Rough figures, taken from calculations and perturbed at random

compound  space group  case  theory  remark  result
bixbyite In2O3  Ia-3  interstitial F atom and interstitial F on neighbouring sites  approximate HSE06  F_i–F_i can rearrange into a lower defect  thermodynamic charge transition level (-1/-2) from the valence band 1.36 eV
C  Fd-3m  As on C's site next to O on C's site  approximate HSE06  As_C–O_C(0) has rearranged away from the named sites  binding energy (positive if they attract) (between neutral defects) 5.25 eV
B1 MgO  -  first-neighbour pair formed by a vacancy on the O sublattice and the O monovacancy  approximate HSE06  -  binding energy (attraction positive) for v_O(0) + v_O(0) → v_O–v_O(0) 0.42 eV
HfZrO4  Pc  Ti on Hf's site next to Y on Hf's site, an ordered alloy  approximate HSE06  -  thermodynamic -1/-2 level above the valence band 4.12 eV
alpha-quartz SiO2  P3221  complex of Hf at a Si site and substitutional Mg on the Si sublattice  approximate HSE06  -  transition level for -1/-2 relative to the VBM 3.24 eV
theta-Al2O3  -  one F atom in place of a host O atom as a nearest neighbour of a vacancy on the O sublattice  approximate HSE06  -  fixed-charge binding energy (q = 0) 1.02 eV
monoclinic HfO2  -  nearest-neighbor pair of Zr at a Hf site and In replacing a Hf atom  approximate HSE06  -  complex binding energy for total charge -1 -0.05 eV
monoclinic ZrO2  -  La_Zr-Si_Zr pair  approximate HSE06  the host may rearrange around La_Zr–Si_Zr(+1)  +1/0 level, VBM-referenced 0.51 eV
wurtzite ZnO  P63mc  Ga occupying one Zn site with Ga on the Zn sublattice as its nearest neighbour  approximate HSE06  -  binding energy evaluated at the valence band's top -0.39 eV
zinc-blende GaAs  -  In_Ga-In_Ga pair  approximate HSE06  -  neutral complex dissociation energy -0.08 eV
rhombohedral LaAlO3  R-3c  interstitial H directly beside the Al monovacancy  approximate HSE06  at or just beyond a band edge in HSE06  E(-2/-4) − E_VBM 5.42 eV
zinc-blende GaSb  -  single Ga vacancy adjacent to one Te atom in place of a host Sb atom  approximate HSE06  -  binding energy for E_F pinned at the valence band's top 0.3 eV
beta-Si3N4  -  C_N substitution paired with an O atom at an interstitial site  approximate HSE06  -  position of the +1/0 level above the VBM 1.84 eV
ZrSiO4  -  +4 state of Hf in interstitial configuration, zircon-type  approximate HSE06  -  kinetic barrier to long-range diffusion (along [0 0 1]) 1.04 eV
ZB InP  -  nearest-neighbor pair of Sn replacing an In atom and S replacing a P atom  approximate HSE06  -  complex binding energy with E_F at the conduction band's bottom -0.04 eV
zinc-blende CdTe  -  vacancy on the Te sublattice paired with the Te vacancy at nearest-neighbour distance  approximate HSE06  -  binding energy (positive if they attract) (between neutral defects) 0.23 eV